Surrogate-model predictions

compound & method & remark & work of separation [J m-2] \\
\hline
rhombohedral GaF₃(10-14) covered by fcc Au(100) & estimated r²SCAN+rVV10 & this method failed a lab check: work of separation & 0.52 \\
P21/c As2Se3(010) on Fm-3m PbSe(110) & estimated r²SCAN+rVV10 & - & 0.39 \\
tetragonal FeNi(001) covered by tetragonal Mo₅Si₃(100) & estimated r²SCAN+rVV10 & - & 5.01 \\
tetragonal SrMoO₄(101) covered by hexagonal Hf(0001) & estimated r²SCAN+rVV10 & this method failed a lab check: work of separation & 1.76 \\
tetragonal BaTiO₃(100) covered by hexagonal Re(10-10) & estimated r²SCAN+rVV10 & this method failed a lab check: work of separation & 2.61 \\
cubic LuPd(100) covered by tetragonal Pt₃Ge(101) & estimated r²SCAN+rVV10 & - & 4.41 \\
perovskite KMgH₃(100) covered by fcc Rh(100) & estimated r²SCAN+rVV10 & this method failed a lab check: work of separation & 1.15 \\
cubic ZrMo₂(100) covered by hexagonal Hf₃Al₃C₅(0001) & estimated r²SCAN+rVV10 & - & 3.24 \\